ML-r²SCAN+rVV10 predicts that a film of Au(111) [Fm-3m] on Ca$_{2}$AsI(0001) [R-3m] (remark: this method failed a lab check) has a work of separation per unit area of 0.40 J/m^2. ML-r²SCAN+rVV10 predicts that a film of NbPd$_{3}$(101) [I4/mmm] on BaMgF$_{4}$(010) [Cmc2$_{1}$] (remark: this method failed a lab check) has a work of separation per unit area of 0.88 J/m^2. ML-r²SCAN+rVV10 predicts that a film of ZrTe(11-20) [P-6m2] on ZnTe(111)A [F-43m], coincidence cell 2 (remark: this method failed a lab check) has a work of separation per unit area of 1.05 J/m^2. ML-r²SCAN+rVV10 gives a film of BaZrN$_{2}$(001) [P4/nmm] on ZnSb$_{2}$O$_{6}$(100) [P4$_{2}$/mnm], coincidence cell 2 (remark: this method failed a lab check) a work of separation per unit area of 1.03 J/m^2. ML-r²SCAN+rVV10 predicts that a film of Ni$_{3}$Ge(100) [Pm-3m] on CaZrO$_{3}$(010) [Pnma] (remark: this method failed a lab check) has a work of separation per unit area of 2.00 J/m^2. ML-r²SCAN+rVV10 gives a film of GaSb(110) [F-43m] on MnF$_{2}$(100) [P4$_{2}$/mnm] (remark: this method failed a lab check) a work of separation per unit area of 0.47 J/m^2. ML-r²SCAN+rVV10 predicts that a film of MgBr$_{2}$(0001) [P-3m1] on BeSe(111)A [F-43m], coincidence cell 4 (remark: this method failed a lab check) has a work of separation per unit area of 0.24 J/m^2. ML-r²SCAN+rVV10 predicts that a film of PtSn(10-11) [P6$_{3}$/mmc] on Cu$_{2}$WS$_{4}$(001) [I-42m] (remark: this method failed a lab check) has a work of separation per unit area of 0.68 J/m^2. ML-r²SCAN+rVV10 gives a film of Zn$_{2}$SnO$_{4}$(010) [Imma] [spinel (110)] on SiGe(110) [F-43m] (remark: this method failed a lab check) a work of separation per unit area of 2.84 J/m^2. ML-r²SCAN+rVV10 gives a film of NiSi$_{2}$(110) [Fm-3m] on CsAu(110) [Pm-3m] (remark: this method failed a lab check) a work of separation per unit area of 0.87 J/m^2. ML-r²SCAN+rVV10 predicts that a film of NbP(001) [I4$_{1}$md] on SrTiO$_{3}$(100) [Pm-3m] (remark: this method failed a lab check) has a work of separation per unit area of 2.67 J/m^2. ML-r²SCAN+rVV10 gives P21/m TiS3(001) on I-4 Cu2ZnSnS4(100) (remark: this method failed a lab check) a work of separation per unit area of 0.19 J/m^2.